Machine-learning estimates, not calculations

Mo(110)–B-terminated ScB$_2$(11$\bar{2}$1) interface by ML-predicted r2SCAN+rVV10 (remark: this method has passed no lab check, and failed one on pairs that react) -> work of interfacial separation per unit area 4.9 J/m2